Surrogate-model predictions

monoclinic HfO2, Nb-Hf pair (NbHf–HfO) by ML-predicted HSE06 hybrid DFT => binding energy (positive if they attract) (between neutral defects) 1.48 eV
zinc-blende CdTe in F-43m, La on Cd's site next to interstitial Mn by estimated HSE06 hybrid DFT (remark: shallow levels aren't counted) => transition level above valence band (+3/+2) 0.05 eV